Surrogate-model predictions

[ML-r²SCAN+rVV10] IrO2(110)/LaGa2(0001): work of separation (WoS) = 4.38 J/m²
[ML-r²SCAN+rVV10] Cmcm ZrSi2(021) on I-42m Cu2CdSiTe4(110) (remark: this method failed a lab check: work of separation): work of separation (WoS) = 1.06 J/m²
[ML-r²SCAN+rVV10] P-6m2 MoC(10-10) on P41212 Ti5Si4(100): work of separation (WoS) = 4.54 J/m²
[ML-r²SCAN+rVV10] monoclinic MoO2(010)/LaMg(111): work of separation (WoS) = 3.39 J/m²
[ML-r²SCAN+rVV10] Ni2Si(100)/LaZn(110): work of separation (WoS) = 3.38 J/m²
[ML-r²SCAN+rVV10] Rb2O(111)/cubic ZrO2(111): work of separation (WoS) = 0.42 J/m²
[ML-r²SCAN+rVV10] Au(111)/Rb2Se3(110) (remark: this method failed a lab check: work of separation): work of separation (WoS) = 0.65 J/m²
[ML-r²SCAN+rVV10] Ag2SiS3(001)/BaSnO3(100): work of separation (WoS) = 0.68 J/m²
[ML-r²SCAN+rVV10] WS2(0001)/CdAs2(110): work of separation (WoS) = 0.5 J/m²
[ML-r²SCAN+rVV10] NbIr(101)/Ti(10-10): work of separation (WoS) = 4.69 J/m²
[ML-r²SCAN+rVV10] Ni(001) coating on ZrSi2(001) (remark: this method has passed no lab check, and failed one on pairs that react): interfacial cleavage energy = 4.41 J/m²
[ML-r²SCAN+rVV10] CoF2(100)/BeO2H2(001): work of separation (WoS) = 1.13 J/m²
[ML-r²SCAN+rVV10] SrAg5(0001)/AlGaAs2(100) [zincblende (110)] (remark: this method failed a lab check: work of separation): work of separation (WoS) = 1.33 J/m²
[ML-r²SCAN+rVV10] HfH2(101)/TaN(10-10) [P-62m]: work of separation (WoS) = 3.55 J/m²
[ML-r²SCAN+rVV10] Cd(0001) coating on Sr-terminated SrZrO3(101) (remark: this method failed a lab check: a work of adhesion's change between two substrates): interfacial cleavage energy = 0.67 J/m²
[ML-r²SCAN+rVV10] Cd(0001) coating on SrF2(111) (remark: this method failed a lab check: a work of adhesion's change between two substrates): interfacial cleavage energy = 0.32 J/m²